Machine-learning estimates, not calculations

Task: estimate the ML-estimated r2SCAN+rVV10 result for cubic MgAl$_{2}$O$_{4}$(111) on top of cubic CeO$_{2}$(110).
Answer: work of separation 3 J/m²

Q: What does ML-estimated r2SCAN+rVV10 give for TiSi$_{2}$(001) [Fddd] on top of cubic NbO(110)?
A: The work of separation is 2.6 J/m².

Q: What does ML-estimated r2SCAN+rVV10 give for cubic YZn(111) on top of tetragonal KInTe$_{2}$(100) (remark: this method failed a lab check: work of separation)?
A: The work of separation is 1.6 J/m².

Q: What does ML-estimated r2SCAN+rVV10 give for cubic Ni$_{3}$Ge(100) on top of face-centered cubic Al(100)?
A: The work of separation is 5.1 J/m².

Q: What does ML-estimated r2SCAN+rVV10 give for P-421c Pd4S(100) on P63/m Nb3Te4(10-10)?
A: The work of separation is 2 J/m².

Task: estimate the ML-estimated r2SCAN+rVV10 result for hexagonal YSi$_{2}$(10-10) on top of hexagonal Hf(10-10).
Answer: work of separation 3.3 J/m²

Task: estimate the ML-estimated r2SCAN+rVV10 result for cubic Mo$_{3}$Si(111) on top of TiSi$_{2}$(010) [Cmcm].
Answer: work of separation 4.4 J/m²

Q: What does ML-estimated r2SCAN+rVV10 give for Cu(001)/NbB(010) (CrB type) (remark: this method has passed no lab check, and failed one on pairs that react)?
A: The work of separation is 3.6 J/m².

Q: What does ML-estimated r2SCAN+rVV10 give for Fm-3m Pt(111) on P42/mnm NiF2(101) (remark: this method failed a lab check: work of separation)?
A: The work of separation is 0.9 J/m².

Task: estimate the ML-estimated r2SCAN+rVV10 result for Pmn21 WTe2(001) on I41/a BaAu2O4(112) (remark: this method failed a lab check: work of separation).
Answer: work of separation 1 J/m²

Task: estimate the ML-estimated r2SCAN+rVV10 result for Ti(0001)/V-terminated SrVO$_{3}$(001) (cubic perovskite type) (remark: this method has passed no lab check, and failed one on pairs that react).
Answer: work of separation 4 J/m²

Q: What does ML-estimated r2SCAN+rVV10 give for monoclinic SrBiO$_{3}$(10-1) on top of cubic InP(110)?
A: The work of separation is 2 J/m².

Q: What does ML-estimated r2SCAN+rVV10 give for hexagonal Re(0001) on top of WC-type ZrTe(10-11)?
A: The work of separation is 3.1 J/m².

Task: estimate the ML-estimated r2SCAN+rVV10 result for tetragonal TiH$_{2}$(112) on top of face-centered cubic Pb(111).
Answer: work of separation 1.3 J/m²

Task: estimate the ML-estimated r2SCAN+rVV10 result for cubic YH$_{2}$(110) on top of orthorhombic BaZnF$_{4}$(010) (remark: this method failed a lab check: work of separation).
Answer: work of separation 1 J/m²

Q: What does ML-estimated r2SCAN+rVV10 give for Pb(001)/ZrO$_{2}$(111) (baddeleyite structure) (remark: this method failed a lab check: a work of adhesion's change between two substrates)?
A: The work of separation is 0.4 J/m².

Q: What does ML-estimated r2SCAN+rVV10 give for cubic TiIr$_{3}$(100) on top of tetragonal Mo$_{2}$B(101)?
A: The work of separation is 6 J/m².

Q: What does ML-estimated r2SCAN+rVV10 give for tetragonal WSi$_{2}$(001) on top of HfO$_{2}$(010) [Pbca] (remark: this method failed a lab check: work of separation)?
A: The work of separation is 2.1 J/m².

Task: estimate the ML-estimated r2SCAN+rVV10 result for orthorhombic Cu$_{2}$GeTe$_{3}$(101) on top of orthorhombic K$_{2}$S$_{3}$(110) (remark: this method failed a lab check: work of separation).
Answer: work of separation 0.4 J/m²

Task: estimate the ML-estimated r2SCAN+rVV10 result for Mg(0001)/Mo-terminated Mo$_{3}$Si(110) (A15 type) (remark: this method has passed no lab check, and failed one on pairs that react).
Answer: work of separation 2.6 J/m²

Q: What does ML-estimated r2SCAN+rVV10 give for Fm-3m Pd(111) on I4/mcm Co2B(101)?
A: The work of separation is 4.4 J/m².

Q: What does ML-estimated r2SCAN+rVV10 give for orthorhombic Ti$_{3}$B$_{4}$(001) on top of zircon-type CaCrO$_{4}$(110) (remark: this method failed a lab check: work of separation)?
A: The work of separation is 2 J/m².

Q: What does ML-estimated r2SCAN+rVV10 give for orthorhombic LaRh(001) on top of NaCl-type InTe(100)?
A: The work of separation is 1.7 J/m².

Q: What does ML-estimated r2SCAN+rVV10 give for P42/nmc Nb4O5(101) on P42/mnm SnO2(110) (remark: this method failed a lab check: work of separation)?
A: The work of separation is 2.2 J/m².

Q: What does ML-estimated r2SCAN+rVV10 give for cubic MgAl$_{2}$O$_{4}$(110) on top of sulvanite-type Cu$_{3}$VSe$_{4}$(110)?
A: The work of separation is 1 J/m².

Task: estimate the ML-estimated r2SCAN+rVV10 result for α-BaCu$_{2}$Se$_{2}$(001) on top of rhombohedral RbDyO$_{2}$(10-14).
Answer: work of separation 0.9 J/m²